ML estimates for known or invented materials.

Compound, Method, Remark, Electron barrier from the first layer into the second [eV]
AlP0.4375Sb0.5625/Al0.375Ga0.625As0.25Sb0.75 interface on a (001) In0.125Al0.875Sb substrate, ML-HSE06 + SOC, this method failed a lab check, 0.1
Zn0.625Cd0.375S/GaAs0.1875P0.8125 interface on a (110) GaAs0.5P0.5 substrate, ML-HSE06 + SOC, this method failed a lab check, 0.5
In0.375Al0.4375Ga0.1875As/GaAs0.5625Sb0.4375 interface on a (001) GaAs substrate, ML-HSE06 + SOC, this method failed a lab check, 0.1
AlP/Si0.71875Ge0.28125 interface on a (001) Ge substrate, ML-HSE06 + SOC, this method failed a lab check, -0.1
In0.5Al0.0625Ga0.4375As/MgSe0.875Te0.125 interface on a (001) InAs substrate, ML-HSE06 + SOC, this method failed a lab check, 1.2
ZnTe/Hg0.1875Zn0.125Cd0.6875Se interface on a (001) GaSb substrate, ML-HSE06 + SOC, this method failed a lab check, -1.5
In0.125Al0.75Ga0.125As/ZnS0.6875Te0.3125 interface on a (001) GaAs substrate, ML-HSE06 + SOC, this method failed a lab check, -0.1
Al0.6875Ga0.3125As/Ge on GaAs(001), ML-HSE06 + SOC, this method failed a lab check, -0.2
Si0.78125Ge0.21875/Si0.15625Ge0.84375 interface on a (001) Si substrate, ML-HSE06 + SOC, this method failed a lab check, 0.2
In0.3125Ga0.6875As0.875P0.125/AlAs0.125P0.4375Sb0.4375 on GaP(110), ML-HSE06 + SOC, this method failed a lab check, -0.2
In0.3125Al0.6875As/In0.9375Ga0.0625As interface on a (001) In0.75Ga0.25As substrate, ML-HSE06 + SOC, this method failed a lab check, -0.9
In0.75Ga0.25P/AlAs0.6875Sb0.3125 interface on a (001) GaAs substrate, ML-HSE06 + SOC, this method failed a lab check, 0.1
In0.6875Al0.3125P/AlSb on InAs(110), ML-HSE06 + SOC, this method failed a lab check, 0.8
In0.25Ga0.75N/Al0.75Ga0.25N interface on a (10−10) Al0.1875Ga0.8125N substrate, ML-HSE06 + SOC, this method failed a lab check, 1.4
In0.375Al0.25Ga0.375As/InAs0.25P0.75 interface on a (110) GaSb substrate, ML-HSE06 + SOC, this method failed a lab check, 0.1
In0.375Al0.4375Ga0.1875P/In0.0625Al0.9375As0.125P0.875 on AlAs0.875P0.125(001), ML-HSE06 + SOC, this method failed a lab check, -0.3